Estimated by a model fitted to DFT

Q: What does estimated HSE06 give for substitutional Sb on the Ge site with a single Ge interstitial as its nearest neighbour in germanium?
A: The fixed-charge binding energy for Sb_Ge(+1) + Ge_i(0) → Sb_Ge–Ge_i(+1) is 0.1 eV.

Task: estimate the ML-HSE06 result for a complex of Se in place of one Si atom and a F interstitial in diamond cubic Si [Fd-3m].
Answer: binding energy for all-neutral constituents 1.52 eV

Task: estimate the ML-estimated HSE06 result for a vacancy of Hf next to interstitial Fe in baddeleyite-type HfO2.
Answer: binding energy (attraction positive) for v_Hf(-4) + Fe_i(+2) → v_Hf–Fe_i(-2) 4.64 eV

Task: estimate the estimated HSE06 result for Zr at an Al site next to an extra, interstitial N atom in theta-Al2O3.
Answer: pair binding energy at total charge -2 0.42 eV

Task: estimate the ML-estimated HSE06 result for Ru on Si's site next to Se on C's site in 4H-SiC [P63mc].
Answer: association energy for Ru_Si(+1) + Se_C(+2) → Ru_Si–Se_C(+3) -0.43 eV